Machine-learning estimates, not calculations

Formula; Method; Remark; W_sep [J m⁻²]
P4/mmm CoPt(001) on C2221 BaNb2O6(010); estimated r²SCAN+rVV10; this method failed a lab check: work of separation; 1.25
trigonal HfSe2(0001)/cubic Si(111) interface; estimated r²SCAN+rVV10; -; 1.02
TiAl(101) coating on N-terminated Ta2N(0001); estimated r²SCAN+rVV10; this method has passed no lab check, and failed one on pairs that react; 3.73
F-43m HoNiSb(110) on C2/m SrBi2O4(100); estimated r²SCAN+rVV10; -; 1.18
orthorhombic Pd3S(001)/rock-salt LiF(100) interface; estimated r²SCAN+rVV10; this method failed a lab check: work of separation; 0.4
rhombohedral RbTmS2(0001)/rhombohedral Al4C3(0001) interface; estimated r²SCAN+rVV10; -; 0.21
cubic LaPb3(111)/trigonal La2O2Se(0001) interface; estimated r²SCAN+rVV10; this method failed a lab check: work of separation; 0.9
P63/mmc Be(0001) on P4/nmm SmSF(001); estimated r²SCAN+rVV10; this method failed a lab check: work of separation; 1.12
hexagonal NiSb(0001)/trigonal Ni2In3(0001) interface; estimated r²SCAN+rVV10; -; 2.96
orthorhombic Pd2B(010)/tetragonal Hf2Si(001) interface; estimated r²SCAN+rVV10; -; 4.17
orthorhombic Ir3Si4(100)/hexagonal Sr(10-10) interface; estimated r²SCAN+rVV10; -; 2.46
rhombohedral RbSmS2(10-14)/cubic CdSe(110) interface; estimated r²SCAN+rVV10; -; 0.58
hexagonal NiSb(0001)/cubic RbI(100) interface; estimated r²SCAN+rVV10; this method failed a lab check: work of separation; 0.64
L10 MnPt(110)/cubic TiRu(110) interface; estimated r²SCAN+rVV10; -; 4.36
Im-3m Na(110) on Pnma HfSi(001); estimated r²SCAN+rVV10; -; 1.03
rutile IrO2(110)/orthorhombic TlF(001) interface; estimated r²SCAN+rVV10; this method failed a lab check: work of separation; 1.01
fcc Cu(110)/PbFCl-type LaSF(101) interface; estimated r²SCAN+rVV10; this method failed a lab check: work of separation; 1.2
cubic FeCo(110)/tetragonal CuAlSe2(110) interface; estimated r²SCAN+rVV10; this method failed a lab check: work of separation; 1.66
hexagonal Ti(0001)/rhombohedral NdAlO3(0001) interface; estimated r²SCAN+rVV10; this method failed a lab check: work of separation; 2.53
tetragonal TiAlN2(001) [rock salt (100)]/cubic Si(100) interface; estimated r²SCAN+rVV10; this method failed a lab check: work of separation; 2.12
tetragonal NbPd3(101)/hcp Tl(10-11) interface; estimated r²SCAN+rVV10; -; 2.4
β-Mo2N(100)/hexagonal LaCu2(10-10) interface; estimated r²SCAN+rVV10; -; 3.22
I4/mcm Ni2B(110) on Pnma LaAsTe(100); estimated r²SCAN+rVV10; this method failed a lab check: work of separation; 2.38
B2 TiRe(110)/orthorhombic Fe3Al2Si4(010) interface; estimated r²SCAN+rVV10; -; 4.21
Sr(111) on KBr(001) (rock salt structure); estimated r²SCAN+rVV10; this method failed a lab check: a work of adhesion's change between two substrates; 0.22
trigonal CaMg2Sb2(10-11)/trigonal Te(10-10) interface; estimated r²SCAN+rVV10; -; 0.44
Ga(010) on YF3(010) (β-YF3 structure); estimated r²SCAN+rVV10; this method failed a lab check: a work of adhesion's change between two substrates; 0.25
tetragonal Pt3Ge(101)/tetragonal Ta5Si3(101) interface; estimated r²SCAN+rVV10; -; 4.58
monoclinic Co2Al9(011)/cubic CoAl(100) interface; estimated r²SCAN+rVV10; -; 5.75
cubic ZrC(100)/cubic C(110) interface; estimated r²SCAN+rVV10; this method failed a lab check: work of separation; 2.28
tetragonal WB(001)/rhombohedral Y6WO12(01-12) interface; estimated r²SCAN+rVV10; this method failed a lab check: work of separation; 1.32
hexagonal C(0001)/rock-salt TbTe(100) interface; estimated r²SCAN+rVV10; -; 0.17